Estimates for ideal, clean interfaces

| Crystal | Method | Remark | Work of interfacial separation [J/m²] |
|---|---|---|---|
| film of I4/mmm HfH2 (112) on I4/mmm TiAl3 (101) | ML-predicted r2SCAN+rVV10 | - | 3 |
| film of P6_3/mcm Nb5N6 (0001) on P-62m TaN (10-10) | ML-predicted r2SCAN+rVV10 | - | 3.2 |
| film of Im-3m Mo (110) on P-3m1 Ni2In3 (0001) | ML-predicted r2SCAN+rVV10 | - | 3.1 |
| film of R-3m RbSmS2 (10-11) on I-42d AgAlS2 (110) | ML-predicted r2SCAN+rVV10 | - | 0.6 |
| film of Pm-3n W (110) on P6_3/mmc Ti (0001) | ML-predicted r2SCAN+rVV10 | - | 5.6 |
| film of Pm-3m MgAu (111) on Pm-3m Fe4N (111) | ML-predicted r2SCAN+rVV10 | - | 2.6 |
| Fd-3m LaRu2(111) on Pm-3m NbRh3(110) | ML-predicted r2SCAN+rVV10 | - | 3.5 |
| film of P6_3/mmc Lu (10-10) on Pnma CaTiO3 (010) | ML-predicted r2SCAN+rVV10 | this method failed a lab check: work of separation | 2.8 |
| film of I4/mmm TiAl3 (101) on P-62m CaAgAs (0001) | ML-predicted r2SCAN+rVV10 | this method failed a lab check: work of separation | 1.4 |
| film of Fm-3m Cu (111) on Pm-3m Sr3SnO (100) | ML-predicted r2SCAN+rVV10 | - | 1.8 |
| film of Pmmn CuTe (001) on P4/mmm CoPt (001) | ML-predicted r2SCAN+rVV10 | - | 1.5 |
| film of P4/mmm MnPd (101) on P-43m Cu3NbS4 (110) | ML-predicted r2SCAN+rVV10 | this method failed a lab check: work of separation | 1.6 |
| film of P6_3/mmc Ru (10-10) on P4_2/mnm Ti2N (111) | ML-predicted r2SCAN+rVV10 | - | 5.5 |
| film of Fd-3m C (110) on I-42d CuAlS2 (110) | ML-predicted r2SCAN+rVV10 | - | 1.3 |
| Fm-3m LaS(100) on P-3m1 Ba5Ta4O15(0001) | ML-predicted r2SCAN+rVV10 | this method failed a lab check: work of separation | 0.8 |
| film of P6/mmm LaCu2 (10-10) on I-42d AgGaTe2 (110) | ML-predicted r2SCAN+rVV10 | this method failed a lab check: work of separation | 1.6 |
| film of R-3m NaTmS2 (10-14) on Fd-3m Ge (110) | ML-predicted r2SCAN+rVV10 | - | 0.7 |
| film of P4_2/mnm IrO2 (110) on Pm-3m KHgF3 (110) | ML-predicted r2SCAN+rVV10 | this method failed a lab check: work of separation | 2.1 |
| film of Fd-3m YPt2 (100) on Fm-3m ScSe (100) | ML-predicted r2SCAN+rVV10 | - | 2 |
| film of P2_1/m Ir4Si5 (001) on P6_3/mmc PdTe (10-10) | ML-predicted r2SCAN+rVV10 | - | 2 |
| film of P3_121 GeO2 (10-11) on Pnma Ca2SiO4 (100) | ML-predicted r2SCAN+rVV10 | - | 1.2 |
| film of P6_3/mmc Cr2AlC (0001) on Pm-3m TmTl (100) | ML-predicted r2SCAN+rVV10 | - | 3.4 |
| film of Pm-3m CsPbCl3 (100) on R-3 CaSnO3 (10-14) | ML-predicted r2SCAN+rVV10 | - | 0.8 |
| film of P-62m TaN (10-11) on P4_2/nmc HfO2 (100) | ML-predicted r2SCAN+rVV10 | this method failed a lab check: work of separation | 2.2 |
| film of Fm-3m Rh2P (110) on I4_1md TaAs (103) | ML-predicted r2SCAN+rVV10 | - | 2.3 |
| film of P6_3/m Nb3S4 (10-10) on I4/mmm Sr4As2O (001) | ML-predicted r2SCAN+rVV10 | this method failed a lab check: work of separation | 1.7 |
| Pnma ZrGe(110) on Ibam Ti6Ge5(010) | ML-predicted r2SCAN+rVV10 | - | 3.3 |
| P63/mmc Ti2AlC(0001) on Pm-3m SrZrO3(100) | ML-predicted r2SCAN+rVV10 | this method failed a lab check: work of separation | 2 |
| film of P6_3/mmc Ta4AlC3 (0001) on P-3m1 CaZn2P2 (0001) | ML-predicted r2SCAN+rVV10 | this method failed a lab check: work of separation | 2.6 |
| P-3m1 Sc2C(0001) on Pmn21 TaIrTe4(001) | ML-predicted r2SCAN+rVV10 | - | 1.8 |
| I4/mmm In(001) on P-421m AgYTe2(001) | ML-predicted r2SCAN+rVV10 | this method failed a lab check: work of separation | 0.5 |
| film of P6/mmm LaGa2 (10-11) on Fm-3m TaN (100) | ML-predicted r2SCAN+rVV10 | - | 1.6 |